Estimated by a model fitted to DFT

ML-r2SCAN+rVV10 run on molybdenum(100)/lanthanum antimonide (100) junction finished: W_sep = 3 J m-2
ML-r2SCAN+rVV10 run on Y2BiO2(103)/tantalum nitride (11-20) [P-62m] junction finished: W_sep = 1.7 J m-2
ML-r2SCAN+rVV10 run on Fm-3m LaSb(100) on Pbcn AlTaO4(010) (remark: this method failed a lab check: work of separation) finished: W_sep = 1.6 J m-2
ML-r2SCAN+rVV10 run on Hf3Al3C5(0001)/Sr4As2O(001) junction (remark: this method failed a lab check: work of separation) finished: W_sep = 1 J m-2
ML-r2SCAN+rVV10 run on Pm-3m CuAu3(110) on P63/mmc InGaO3(11-20) (remark: this method failed a lab check: work of separation) finished: W_sep = 1.4 J m-2
ML-r2SCAN+rVV10 run on I-42d AgGaTe2(101) on Pm-3m KHgF3(110) finished: W_sep = 1.1 J m-2
ML-r2SCAN+rVV10 run on Pbcn W2C(101) on P42/mbc PdSe(100) (remark: this method failed a lab check: work of separation) finished: W_sep = 3.5 J m-2
ML-r2SCAN+rVV10 run on Ti3O(0001)/TbZn(111) junction finished: W_sep = 3.3 J m-2
ML-r2SCAN+rVV10 run on lanthanum antimonide (100)/dysprosium(10-11) junction finished: W_sep = 1.5 J m-2
ML-r2SCAN+rVV10 run on LuMg(110)/calcium chromate (110) junction (remark: this method failed a lab check: work of separation) finished: W_sep = 2.8 J m-2
ML-r2SCAN+rVV10 run on gallium(100)/strontium selenide (100) junction (remark: this method failed a lab check: work of separation) finished: W_sep = 0.6 J m-2
ML-r2SCAN+rVV10 run on strontium molybdate (112)/tribarium silicate (112) junction finished: W_sep = 0.6 J m-2
ML-r2SCAN+rVV10 run on Ce(111) on Mo2N(001) (anti-anatase structure) (remark: this method has passed no lab check, and failed one on pairs that react) finished: W_sep = 3.2 J m-2
ML-r2SCAN+rVV10 run on C2/c Cu6Sn5(110) on Pnnm FeP2(101) (remark: this method failed a lab check: work of separation) finished: W_sep = 2 J m-2
ML-r2SCAN+rVV10 run on Pm-3m TiRu(110) on Pm-3m HoMg(110) finished: W_sep = 3.1 J m-2
ML-r2SCAN+rVV10 run on silver(110)/NbBO4(100) junction (remark: this method failed a lab check: work of separation) finished: W_sep = 0.8 J m-2
ML-r2SCAN+rVV10 run on titanium(0001)/niobium carbide (001) (remark: this method has passed no lab check, and failed one on pairs that react) finished: W_sep = 4.1 J m-2
ML-r2SCAN+rVV10 run on trichromium silicide (100)/YNiBi(100) junction (remark: this method failed a lab check: work of separation) finished: W_sep = 2.9 J m-2
ML-r2SCAN+rVV10 run on I-4 ZnAl2Te4(100) on F-43m AlSb(100) finished: W_sep = 1.1 J m-2
ML-r2SCAN+rVV10 run on Fm-3m HfC(100) on I4/mmm TiAl3(112) finished: W_sep = 2.4 J m-2
ML-r2SCAN+rVV10 run on I4/mcm Ni2B(211) on P42/mnm MoO2(100) finished: W_sep = 1.5 J m-2
ML-r2SCAN+rVV10 run on P213 CoSi(100) on Fm-3m Al(100) finished: W_sep = 2.8 J m-2
ML-r2SCAN+rVV10 run on V3B4(001)/Ti3InN(111) junction finished: W_sep = 4.4 J m-2
ML-r2SCAN+rVV10 run on platinum(110)/Ti5Te4(110) junction finished: W_sep = 2.6 J m-2
ML-r2SCAN+rVV10 run on trigonal silicon nitride (10-10)/strontium stannate (001) junction finished: W_sep = 2.5 J m-2
ML-r2SCAN+rVV10 run on I4/mcm Fe2B(001) on P-3m1 MgI2(0001) (remark: this method failed a lab check: work of separation) finished: W_sep = 0.3 J m-2
ML-r2SCAN+rVV10 run on niobium ditelluride (10-1)/K3OI(100) junction (remark: this method failed a lab check: work of separation) finished: W_sep = 0.7 J m-2
ML-r2SCAN+rVV10 run on molybdenum(110)/LiGa(100) junction finished: W_sep = 2.9 J m-2
ML-r2SCAN+rVV10 run on lanthanum antimonide (100)/gallium phosphate (10-12) junction (remark: this method failed a lab check: work of separation) finished: W_sep = 1.7 J m-2
ML-r2SCAN+rVV10 run on LaPt2(110)/copper aluminum diselenide (110) junction (remark: this method failed a lab check: work of separation) finished: W_sep = 1.8 J m-2
ML-r2SCAN+rVV10 run on hexagonal gallium nitride (0001)A/zirconium disulfide (0001) junction finished: W_sep = 1.4 J m-2
ML-r2SCAN+rVV10 run on NbAu2(10-10)/NdSF(001) junction (remark: this method failed a lab check: work of separation) finished: W_sep = 2.2 J m-2